These calculated values have been blurred a little, so none is exact.

Evaluating the transition level above valence band (+2/0) for Ge on Y's site next to Si on Y's site in cubic Y2O3 (Ia-3) with approximate hybrid DFT (HSE06) gives 2.84 eV.
Approximate DFT (r2SCAN) predicts the solute-vacancy binding energy (positive if they attract) for Zr migration by the vacancy mechanism in Ta (Im-3m, bcc, on Ta's site, paired with a vacancy of Ta) to be 0.5 eV.
The approximate r²SCAN+rVV10 functional places the work of separation for R-3 CaSnF6(01-12) on P63/mmc AgAlO2(11-20) at 0.6 J/m².
For Cu migration by the interstitial mechanism in Al2O3 (C2/m, θ-phase, charge +1), we find the approximate DFT (r2SCAN) upper bound on the migration barrier (in all three dimensions) to be 2.23 eV.
As for a pair made of Ti replacing Hf and a Hf vacancy defect in hafnon (hafnium silicate) (remark: Ti_Hf–v_Hf(-4) may not be converged; v_Hf(-4) may not be converged), the binding energy (positive if they attract) (Ti_Hf(0) + v_Hf(-4) → Ti_Hf–v_Hf(-4)) with approximate PBE0 comes out at about 1.09 eV.
Result for cubic MgS(100) on top of cubic TmN(100), approximate r²SCAN+rVV10 level, work of separation: 0.46 J/m².
Within approximate r²SCAN+rVV10, the work of separation for β-YF3-type YF₃(111) with a La(111) overlayer (remark: this method failed a lab check: a work of adhesion's change between two substrates) comes to 1.0 J/m².
At the approximate hybrid DFT (HSE06) level, the binding energy (positive if they attract) (between neutral defects) for a pair made of Ca replacing Ga and Zn replacing Ga in β-gallium oxide is 0.6 eV.
Density functional theory with approximate hybrid DFT (HSE06) puts the transition level above valence band (-1/-3) for a pair made of Ga replacing Zr and Sr replacing Zr in monoclinic zirconia (remark: the host may rearrange around Ga_Zr–Sr_Zr(-1)) at about 1.94 eV.
System: H migration by the interstitial mechanism in Al2O3 (C2/m, θ-phase, charge -1); functional: approximate DFT (r2SCAN); upper bound on the migration barrier (within the (0 0 1) plane): about 1.78 eV.
Approximate hybrid DFT (HSE06) transition level above valence band (+2/0) for a pair made of an As vacancy defect and H in an interstitial position in zinc-blende gallium arsenide (F4̄3m) (remark: v_As–H_i can rearrange into a lower defect): 0.3 eV.
For a system consisting of Al_Ge or Al_Si at the Si₀.₅Ge₀.₅/Si(110) interface (1.19×10¹⁴ atoms/cm²) (remark: the alloy is an ordered stand-in), the approximate hybrid DFT (HSE06) segregation energy (from the interior of Si) is about -0.36 eV.
In this work, the top of the highest hop in which the guest moves for Ga migration by the vacancy mechanism in Si (Fd-3m, diamond-cubic, on Si's site, paired with a vacancy of Si, charge -1, unpaired electrons: 2) at the approximate hybrid DFT (HSE06) level is 0.32 eV.
The approximate hybrid DFT (HSE06) data give the partition energy (inside In0.25Ga0.75As less inside GaAs) for Cd incorporated on Ga or In sites at the In₀.₂₅Ga₀.₇₅As/GaAs(001) heterojunction interface (1.56×10¹⁴ atoms/cm²) as about -0.3 eV.
